To the reader: each result here is what a machine-learned model estimates the named functional would give, not a calculation or measurement. Some random noise has been added.

Surrogate HSE06 puts the incremental binding energy (separate cluster and interstitial minus the combined complex, all neutral) for the Ti_i defect trapped by a vacancy whose nearest neighbours include three Sb in Ge at about 1.6 eV.
Surrogate HSE06 puts the neutral complex binding energy for the Al interstitial adjacent to the Sb-on-Ge substitution in SiGe (F-43m) at about 0.3 eV.
Surrogate HSE06 defect-pair binding energy (all species neutral, positive for attraction) for a single Zn atom replacing Si in the first coordination shell of substitutional La on the Ge site in SiGe, ordered as zinc blende (the real alloy is random): 1.3 eV.
For a pair of adjacent defects in Si (Fd-3m) comprising the N_Si substitutional defect and one Zn atom in place of a host Si atom, the defect-pair binding energy (all species neutral, positive for attraction) at the surrogate HSE06 level of theory is 2.4 eV.
